Surrogate-model predictions for possibly hypothetical materials (not first-principles results):

LuSF (P21/m, #11), Vac_F defect by ML-DD-RSH-CAM (remark: further charges may be stable) -> transition level above valence band (0/-1) 4.17 eV
CsY5Te8 (C2/m, #12) by ML-r2SCAN and r2SCAN+rVV10 -> static dielectric constant 15.6
Fe(110)–LiAlO2(100) interface by ML-r2SCAN+rVV10 (remark: this method failed a lab check) -> work of separation 0.80 J/m²
Y5In2Ga (I4/mmm, #139) by ML-DFT-r2SCAN -> estimated band gap 0.00 eV